A fitted model's guesses for materials that may not exist (not simulated directly)

W(110) on Pd2Si(10−11) (Fe2P structure) was studied in ML-r²SCAN+rVV10 (remark: this method failed a lab check), where its W_sep equals 3.76 J/m². Within ML-hybrid DFT (HSE06), triclinic C10H8O2 in P-1 is found to have a predicted bandgap of 3.58 eV. Within ML-r²SCAN+rVV10 with HSE06 band edges, Pnma Sb2Se3(100) on C2/c Nb2O5(100) is found to have a hole barrier from the film into the substrate of 2.80 eV. Hf9Ga2C6 in P-31m was studied in ML-DFT (r2SCAN), where its shear modulus equals 114 GPa. Ti11MoSn6 in P-31m was studied in ML-DFT (r2SCAN), where its unscreened plasma frequency equals 1.76 eV. Within ML-DFT (r2SCAN), rhombohedral Co9ScLa2 in R-3m is found to have a bulk modulus of 114 GPa. A (210)-oriented surface of orthorhombic Zn2NiAs2Pd in Pnma was studied in ML-RPBE, where its RPBE-calculated hydrogen adsorption energy ΔE_H* equals -0.01 eV. A (201)-oriented surface of monoclinic Zr3N4 in C2/m (from the bulk band edges) was studied in ML-DFT (r2SCAN), where its IP equals 5.34 eV. triclinic Co2Ca4GeCl2O8 in P-1 was studied in ML-DFT (r2SCAN), where its effective mass of a hole (m*h) equals 3.16 m_0. Within ML-DFT (r2SCAN), LiCdP in P4/nmm is found to have a static dielectric constant of 21.4. KMnMoO4F in C2/m was studied in ML-hybrid DFT (HSE06), where its predicted bandgap equals 3.96 eV. Within ML-DFT (r2SCAN), Ba2La2ZnInRh4 in Cm is found to have a shear modulus of 17.4 GPa. t-ZrO2 (001) on Ca4P2O (001) was studied in ML-r²SCAN+rVV10 (remark: this method failed a lab check), where its W_sep equals 1.01 J/m². tetragonal Mo9Zr5O5 in P4/mmm was studied in ML-DFT (r2SCAN), where its ρ(300 K) equals 27.5 μΩ·cm. Within ML-HSE06 + SOC, the junction between Al0.75Ga0.25P and In0.125Al0.875P, (001) orientation, at the in-plane lattice constant of GaAs0.8125P0.1875 (remark: this method failed a lab check) is found to have an electron barrier from the first layer into the second layer of 0.00 eV. orthorhombic Ti2Sr3O7 in Fmm2 was studied in ML-DFT (r2SCAN), where its shear modulus equals 76 GPa.